Estimates for ideal, clean interfaces

crystal & method & remark & W$_{sep}$ [J m-2] \\
\hline
film of cubic Laves phase ScNi$_{2}$(110) on tetragonal TaO$_{2}$(100) & ML-predicted r2SCAN+rVV10 & - & 2.34 \\
film of trigonal BaZnO$_{2}$(01$\bar{1}$2) on hexagonal InN(11$\bar{2}$0) & ML-predicted r2SCAN+rVV10 & - & 1.47 \\
film of orthorhombic SrCaSn(100) on trigonal SrSb$_{2}$O$_{6}$(11$\bar{2}$0) & ML-predicted r2SCAN+rVV10 & - & 1.98 \\
Ce(001) in contact with rock salt-type NbC(110) & ML-predicted r2SCAN+rVV10 & this method has passed no lab check, and failed one on pairs that react & 4.07 \\
film of hexagonal La(0001) on cubic MgPd(100) & ML-predicted r2SCAN+rVV10 & - & 3.18 \\
Fd-3m MgRh2O4(111) on Immm Na2PtO2(011) & ML-predicted r2SCAN+rVV10 & - & 2.04 \\
I4/mcm Mo5Si3(110) on Fm-3m SrCl2(110) & ML-predicted r2SCAN+rVV10 & this method failed a lab check: work of separation & 0.93 \\
F-43m CdTe(110) on P63/mmc BaAgSb(10-12) & ML-predicted r2SCAN+rVV10 & - & 0.87 \\
film of rhombohedral CaPtF$_{6}$(01$\bar{1}$2) on orthorhombic CsS(011) & ML-predicted r2SCAN+rVV10 & - & 0.66 \\
film of tetragonal Sn(110) on tetragonal CdSnP$_{2}$(101) & ML-predicted r2SCAN+rVV10 & this method failed a lab check: work of separation & 0.97 \\
Pm-3m LaPd3(110) on Pm-3m LaSn3(110) & ML-predicted r2SCAN+rVV10 & - & 2.62 \\
film of cubic BP(111)B on cubic Rb$_{2}$S(111) & ML-predicted r2SCAN+rVV10 & - & 0.56 \\
film of hexagonal Tc(10$\bar{1}$1) on cubic LuPd(111) & ML-predicted r2SCAN+rVV10 & - & 3.5 \\
film of tetragonal NbAs(103) on monoclinic LaNbO$_{4}$(22$\bar{1}$) & ML-predicted r2SCAN+rVV10 & this method failed a lab check: work of separation & 1.24 \\
film of NiAs-type RhTe(10$\bar{1}$1) on orthorhombic K$_{2}$PtS$_{2}$(011) & ML-predicted r2SCAN+rVV10 & this method failed a lab check: work of separation & 0.55 \\
film of fcc Pt(111) on cubic Fe(100) & ML-predicted r2SCAN+rVV10 & - & 4.96 \\
Fm-3m Co2MnAl(100) on Fm-3m ScAs(100) & ML-predicted r2SCAN+rVV10 & - & 3.04 \\
film of trigonal Ta$_{2}$C(01$\bar{1}$1) on orthorhombic IrGe(001) & ML-predicted r2SCAN+rVV10 & - & 3.63 \\
film of tetragonal Mo$_{5}$Si$_{3}$(110) on bcc Nb(110) & ML-predicted r2SCAN+rVV10 & - & 4.41 \\
P42/mnm RuIn3(001) on Pa-3 MgTe2(100) & ML-predicted r2SCAN+rVV10 & - & 1.59 \\
film of cubic LiBr(100) on monoclinic InGa$_{3}$N$_{4}$(010) [wurtzite (11-20)] & ML-predicted r2SCAN+rVV10 & - & 1.24 \\
Au(001) in contact with Ti-ended aluminium diboride-type TiB$_{2}$(0001) & ML-predicted r2SCAN+rVV10 & this method has passed no lab check, and failed one on pairs that react & 4.43 \\
Mg(0001) on ZnF2(110) (rutile structure) & ML-predicted r2SCAN+rVV10 & this method failed a lab check: a work of adhesion's change between two substrates & 1.19 \\
film of cubic ZnSe(111)B on trigonal Ge$_{2}$As$_{2}$Te$_{5}$(0001) & ML-predicted r2SCAN+rVV10 & - & 0.41 \\